Estimated by a model fitted to DFT

compound  method  ideal work of separation [J m-2]
rock-salt PaAs(100) with a cubic ytterbium(100) overlayer  ML-predicted r²SCAN+rVV10  1.5
Pm-3m LaCd(111) on Pm-3m ZrIr3(100)  ML-predicted r²SCAN+rVV10  3.9
hexagonal NbAu2(10-11) with a hexagonal Nb2AlC(0001) overlayer  ML-predicted r²SCAN+rVV10  4.7
hexagonal palladium silicide (10-10) with an orthorhombic iridium monosilicide (101) overlayer  ML-predicted r²SCAN+rVV10  3.3